Q: What does ML-r²SCAN give for MoFe3B2 (P6/mmm)?
A: The universal anisotropy index is 0.42.

Q: What does ML-r²SCAN give for Zn3In3Co8Cu3Ni2 (#8)?
A: The universal anisotropy index is 1.62.